Estimates, from a fitted model

For each compound: ML-estimated T_m [K]; ML-estimated indentation hardness [GPa]; ML-estimated volume per atom [Å³ per atom]; ML-estimated thermal conductivity [W m⁻¹ K⁻¹]
K₃ScCl₆: 954, 0.72, 29.2, 1.42
K₂Pt₃: 1224, 2.29, 23.5, 23.7
TeBr₄: 451, 0.59, 35.4, 0.54
MgGeP2: 1318, 8.0, 21.9, 21.5
NiSc2: 1286, 3.76, 18.94, 3.41
Yb₂₆Ru₈Ag₉: 953, 1.94, 25.8, 8.7
Na₃Tm₃Ag₂O₇: 1511, 4.72, 14.28, 2.36
Sb₂F: 676, 1.80, 24.2, 9.9
Ca2C6: 1577, 5.6, 14.01, 23.0
Sr₂NbBiO₆: 1865, 5.5, 14.75, 1.23
ZrBr4: 593, 0.73, 33.3, 0.93
TaNi: 1843, 7.1, 14.27, 24.8
K₂FeHgSeO₆: 958, 2.49, 15.87, 1.46
Ga₁₀Si₁₇: 749, 6.1, 18.64, 17.6
MgZrO₃: 2349, 10.8, 11.21, 7.3
Li3TbSb2: 1446, 2.93, 21.2, 2.30
KCaH₃: 1029, 1.36, 17.32, 5.5
La₀.₀₁Y₀.₉₉Zn₂: 1321, 3.68, 20.3, 18.2
Ag2PdS3: 927, 1.21, 19.35, 0.89
Cs₃ScF₆: 1114, 1.49, 22.1, 0.87
Na₂LiSb: 1011, 1.79, 24.9, 2.25
RbAuI₄: 605, 0.70, 41.0, 0.438
HfSe2Br12: 476, 0.68, 33.4, 0.55
NaFeH₄: 638, 1.60, 9.32, 3.17
RuC₃: 1769, 21.5, 9.42, 63
KCdI3: 640, 0.490, 38.1, 0.404
Sm₂₆Rh₈In₉: 1155, 3.20, 27.0, 2.70
Ti₆Sn₆Pd: 1550, 5.2, 19.42, 3.15
Ca₃In₄O₉: 2019, 7.0, 13.32, 4.62
TiC₀.₈₅₅₄Sn₀.₀₈₄₆: 2704, 12.5, 11.37, 29.2
MnF: 1361, 3.41, 13.41, 5.6
TeH₄: 212, 0.89, 16.94, 3.68